Estimated by a model fitted to DFT

We ran ML-estimated HSE06 on Sr on La's site next to W on La's site in hexagonal La2O3 and found that its E_B (neutral) is 4.01 eV.

We ran ML-HSE06 on a Mg_Si substitution beside lithium at a silicon site in α-quartz SiO2 and found that its binding energy (positive if they attract) (between neutral defects) is 3.93 eV.